# Values estimated by a neural network for materials that may not exist (not simulated directly)

ML-r²SCAN run on Sc2Mn2Al3Zn5 (R-3m), (20-25) surface finished: electron work function = 4.02 eV
ML-r²SCAN run on non-crystalline iron-nickel-silicon-boron (48 at.% Fe, 6 at.% Ni, 22 at.% Si and 24 at.% B) (remark: a learned potential made the glass) finished: density = 6.42 g/cc